Surrogate-model predictions

| Compound | Space group | System | Method | Remark | Result |
|---|---|---|---|---|---|
| θ-Al2O3 | C2/m | In on Al's site next to Sn on Al's site | estimated HSE06 | shallow levels aren't counted | transition level above valence band (+1/-1) 5.05 eV |
| 4H-SiC | P63mc | Cd on Si's site next to a vacancy of Si | ML-predicted HSE06 | - | binding energy (positive if they attract) (Cd_Si(+1) + v_Si(0) → Cd_Si–v_Si(+1)) 1.51 eV |